# Approximate values from a learned model for materials that may not exist (not simulated directly)

Compound & Space group & Theory & Plasma frequency [eV] \\
\hline
Au$_3$RhSb$_2$ & R$\bar{3}$m & ML-r²SCAN+rVV10 & 5.2 \\
Ni15ZnSn4 & P4/mmm & ML-r2SCAN & 2.0 \\